{"formula": "orthorhombic NiSi(001) contact to orthorhombic SrSnO₃(101), coincidence cell 3", "xc": "ML-r2SCAN+rVV10 with HSE06 band edges", "remark": "this method failed a lab check", "Schottky barrier to the conduction band [eV]": 0.08}
{"formula": "cubic Rh(111) contact to monoclinic InGa₃N₄(010) [wurtzite (11-20)]", "xc": "ML-r2SCAN+rVV10 with HSE06 band edges", "remark": "this method failed a lab check", "Schottky barrier to the conduction band [eV]": 0.59}
{"formula": "P63/mmc Nb2AlC(0001) on F-43m GaP(110)", "xc": "ML-r2SCAN+rVV10 with HSE06 band edges", "remark": "this method failed a lab check", "Schottky barrier to the conduction band [eV]": 0.99}
{"formula": "cubic YB₆(110) contact to hexagonal CdSe(101̄0)", "xc": "ML-r2SCAN+rVV10 with HSE06 band edges", "remark": "this method failed a lab check", "Schottky barrier to the conduction band [eV]": 0.00}
{"formula": "cubic Au(111) contact to SrAg₂O₂(100) (I4₁/amd)", "xc": "ML-r2SCAN+rVV10 with HSE06 band edges", "remark": "this method failed a lab check", "Schottky barrier to the conduction band [eV]": 1.90}
{"formula": "cubic Pt(100) contact to tetragonal CuAlS₂(101)", "xc": "ML-r2SCAN+rVV10 with HSE06 band edges", "remark": "this method failed a lab check", "Schottky barrier to the conduction band [eV]": 1.97}
{"formula": "hexagonal Ti₅Si₃(101̄0) contact to monoclinic AlGa₃N₄(010) [wurtzite (11-20)]", "xc": "ML-r2SCAN+rVV10 with HSE06 band edges", "remark": "this method failed a lab check", "Schottky barrier to the conduction band [eV]": 1.17}
{"formula": "W(100) (Im3̄m) contact to tetragonal TlInTe₂(110), coincidence cell 2", "xc": "ML-r2SCAN+rVV10 with HSE06 band edges", "remark": "this method failed a lab check", "Schottky barrier to the conduction band [eV]": 0.02}
{"formula": "cubic Ti₃AlC(100) contact to trigonal Ge₃N₄(101̄0), coincidence cell 2", "xc": "ML-r2SCAN+rVV10 with HSE06 band edges", "remark": "this method failed a lab check", "Schottky barrier to the conduction band [eV]": 1.28}
{"formula": "tetragonal Mo₂B(001) contact to cubic Cs₂ZrCl₆(110)", "xc": "ML-r2SCAN+rVV10 with HSE06 band edges", "remark": "this method failed a lab check", "Schottky barrier to the conduction band [eV]": 0.62}
{"formula": "tetragonal Pt₂Si(112) contact to tetragonal Si₃Ge(112) [diamond structure (110)]", "xc": "ML-r2SCAN+rVV10 with HSE06 band edges", "remark": "this method failed a lab check", "Schottky barrier to the conduction band [eV]": 0.46}
{"formula": "cubic Na(100) contact to cubic C(110), coincidence cell 2", "xc": "ML-r2SCAN+rVV10 with HSE06 band edges", "remark": "this method failed a lab check", "Schottky barrier to the conduction band [eV]": 3.85}